Machine-learning estimates

Ba2GaGeP (P2_1/m) was studied in ML-DFT-r2SCAN, where its average LTC at room temperature excluding isotope scattering, from r2SCAN Boltzmann transport calculations equals 1.93 W m-1 K-1.

ordered CdAl3SnAs0.5P4.5 (P1) was studied in ML-r²SCAN+rVV10, where its average LTC at room temperature excluding isotope scattering, from r2SCAN Boltzmann transport calculations equals 16.9 W m-1 K-1.

Within ML-r²SCAN+rVV10, Ba6Te3SeS2 (C2/m) (at 300 K) is found to have a monoisotopic lattice thermal conductivity of 3.2 W m-1 K-1.

Au3RbSe2 (P-3m1) (temperature: 300) was studied in ML-DFT-r2SCAN, where its average LTC at room temperature excluding isotope scattering, from r2SCAN Boltzmann transport calculations equals 0.39 W m-1 K-1.

Within ML-DFT-r2SCAN, BaO6RhTe (P312) (at T = 300 K) is found to have a monoisotopic lattice thermal conductivity of 5.5 W m-1 K-1.

As2Ga3GeP3Zn (I2_12_12_1) was studied in ML-DFT-r2SCAN, where its average LTC at room temperature excluding isotope scattering, from r2SCAN Boltzmann transport calculations equals 33 W m-1 K-1.

Rb3AuPb4 (Pmmn) (temperature: 300) was studied in ML-r²SCAN+rVV10, where its average LTC at room temperature excluding isotope scattering, from r2SCAN Boltzmann transport calculations equals 0.39 W m-1 K-1.

Within ML-DFT-r2SCAN, F3NaSr (Cmcm) is found to have an average LTC at room temperature excluding isotope scattering, from r2SCAN Boltzmann transport calculations of 2.50 W m-1 K-1.

Within ML-DFT-r2SCAN, O8Si2Y3 (C2/m) is found to have an average LTC at room temperature excluding isotope scattering, from r2SCAN Boltzmann transport calculations of 4.3 W m-1 K-1.

AgAl2AsSe2 (I-4m2) was studied in ML-DFT-r2SCAN, where its average LTC at room temperature excluding isotope scattering, from r2SCAN Boltzmann transport calculations equals 2.10 W m-1 K-1.

Bi3MnS6 (P2_1/m) (at T = 300 K) was studied in ML-DFT-r2SCAN, where its monoisotopic lattice thermal conductivity equals 0.87 W m-1 K-1.

Within ML-DFT-r2SCAN, Lu5As2PSe3 (Pmm2) (at 300 K) is found to have a monoisotopic lattice thermal conductivity of 7.2 W m-1 K-1.

sodium triniobate (P2_1/c) (at T = 300 K) was studied in ML-r²SCAN+U, where its monoisotopic lattice thermal conductivity equals 2.84 W m-1 K-1.

aluminum arsenate (Cmcm) (at T = 300 K) was studied in ML-DFT-r2SCAN, where its monoisotopic lattice thermal conductivity equals 19.0 W m-1 K-1.

Within ML-r²SCAN+rVV10, Ga2Na3S15TlZn9 (Cm) is found to have an average LTC at room temperature excluding isotope scattering, from r2SCAN Boltzmann transport calculations of 2.66 W m-1 K-1.

SnTiO3 (I4/m) (temperature: 300) was studied in ML-DFT-r2SCAN, where its average LTC at room temperature excluding isotope scattering, from r2SCAN Boltzmann transport calculations equals 2.09 W m-1 K-1.

LiBiMg2O4 (P42/mmc) (temperature: 300) was studied in ML-DFT-r2SCAN, where its average LTC at room temperature excluding isotope scattering, from r2SCAN Boltzmann transport calculations equals 8.4 W m-1 K-1.

Within ML-DFT-r2SCAN, InN6Ta3 (Pna2_1) is found to have an average LTC at room temperature excluding isotope scattering, from r2SCAN Boltzmann transport calculations of 3.4 W m-1 K-1.

Within ML-DFT-r2SCAN, ordered SrHf0.125Zr0.875O3 (Cm) is found to have an average LTC at room temperature excluding isotope scattering, from r2SCAN Boltzmann transport calculations of 2.88 W m-1 K-1.

Within ML-DFT-r2SCAN, Cu3H2O14Ti5 (P3m1) (at T = 300 K) is found to have a monoisotopic lattice thermal conductivity of 4.0 W m-1 K-1.

FeF3 (P6222) (at 300 K) was studied in ML-DFT-r2SCAN, where its monoisotopic lattice thermal conductivity equals 5.0 W m-1 K-1.

Within ML-DFT-r2SCAN, vaterite-type erbium orthoborate (C2/c) (temperature: 300) is found to have an average LTC at room temperature excluding isotope scattering, from r2SCAN Boltzmann transport calculations of 6.0 W m-1 K-1.

Within ML-r²SCAN+U, KBaTiNbO6 (R3m) (at 300 K) is found to have a monoisotopic lattice thermal conductivity of 4.4 W m-1 K-1.

Within ML-DFT-r2SCAN, Ca2ThWN5 (Cmc21) (at 300 K) is found to have a monoisotopic lattice thermal conductivity of 4.1 W m-1 K-1.